Estimates, from a fitted model

Columns: ML-estimated bandgap [electron-volts]; ML-estimated bulk modulus [gigapascals]; ML-estimated formation enthalpy [eV per atom]
Fe4LiS3O11 | 3.03, 68, -1.61
Sb2Te2.17S0.83 | 0.42, 39.3, -0.16
SrH4NCl3 | 6.60, 25.0, -1.33
Rb0.85Cs0.15F | 9.87, 27.8, -2.87
Pb0.73Sn0.27S | 0.84, 43.2, -0.50
CrRbS2 | 1.81, 61, -1.16
Rb3BSb2Te6As4 | 1.01, 16.7, -0.37
Sn0.7Al0.3O2 | 4.24, 219, -2.30
Rb2SiI6 | 2.08, 11.7, -0.99
GaSiAgS4 | 3.44, 45.2, -0.76
GaBr3O9 | 4.85, 25.8, -0.33
Ag8SiSe6 | 1.09, 48.0, -0.23
Hg3Tl4Sb2P8S20 | 2.23, 21.5, -0.33
Fe2Cr4Na4SeO19 | 1.58, 49.1, -1.75
In0.89Ga0.11N | 1.14, 135, -0.14
LiTlSb2S4 | 1.89, 22.0, -0.54